Machine-learning estimates, not calculations

Q: What does surrogate r²SCAN+rVV10 give for C2/m Nb2Se(001) on Im-3m Mo(110)?
A: The work per unit area to separate the interface into two free surfaces is 2.6 J m-2.

Q: What does surrogate r²SCAN+rVV10 give for tetragonal SrGa<sub>4</sub>(101) deposited on orthorhombic Ca<sub>2</sub>Ge(100) (remark: this method failed a lab check: work of separation)?
A: The work per unit area to separate the interface into two free surfaces is 1.7 J m-2.

Task: estimate the surrogate r²SCAN+rVV10 result for orthorhombic Ba<sub>5</sub>Sb<sub>4</sub>(100) deposited on orthorhombic MgB<sub>4</sub>(101).
Answer: work per unit area to separate the interface into two free surfaces 1.6 J m-2

Q: What does surrogate r²SCAN+rVV10 give for monoclinic Ni<sub>3</sub>Sn<sub>4</sub>(20-1) deposited on cubic Th(110)?
A: The work per unit area to separate the interface into two free surfaces is 2.9 J m-2.